Surrogate-model predictions

Task: estimate the surrogate r²SCAN+rVV10 result for LaTe(100) on a P(010) substrate (remark: this method failed a lab check: work of separation).
Answer: work of separation per unit area 1.1 J m-2